Machine-learning estimates for real and hypothetical materials (not calculations).

We ran ML-r2SCAN on B/Ge site exchange in Nb5Ge3B (space group P63/mcm) (charge: 0) and found that its E_f (close antisite pair) is 2.85 eV.
When AlNa5KAs3 (space group C2) is calculated with ML-HSE06, the estimated E_g is 1.27 eV.
We ran ML-r2SCAN+rVV10 on amorphous Al40P33Mg19Ni8 oxide (remark: a learned potential made the glass) and found that its elastic modulus is 93 GPa.
We ran ML-r2SCAN on the (11-22) surface of Al5Sn3H (space group P63/mcm) and found that its work function is 4.16 eV.
We ran ML-HSE06 on interstitial hydrogen in H2GeO3 (space group P212121) (remark: further charges may be stable) and found that its charge-state transition level (+/0) referenced to the VBM is 4.63 eV.
When CaMgO2 (space group Pmc21) is calculated with ML-G0W0 with spin-orbit coupling, the estimated E_g is 6.19 eV.
When the (001) surface of ZnN2H4Te (space group P21) is calculated with ML-r2SCAN, the ionization potential (IP) is 4.45 eV.
We ran ML-HSE06 + SOC on the junction between InxGa1−xP (x = 0.3125) and aluminum phosphide, strained to Al0.5Ga0.5P (001) (remark: this method failed a lab check) and found that its CBM of AlP relative to In0.3125Ga0.6875P is -0.51 eV.
When Ge7Te49Se44 glass is calculated with ML-r2SCAN+rVV10 (remark: a learned potential made the glass), the density (d) is 5.09 g/cm^3.
When titanium(0001) on silicon carbide (110) (zinc blende type) is calculated with ML-r2SCAN+rVV10 with HSE06 band edges, the n-type barrier height is 0.53 eV.
When V2Ho2O3 (space group C2/m) is calculated with ML-r2SCAN, the modulus of rigidity (G) is 86 GPa.
We ran ML-r2SCAN on LuAl on amorphous HfO2 (remark: a learned potential made the glass) and found that its unrelaxed W_ad is 3.38 J/m^2.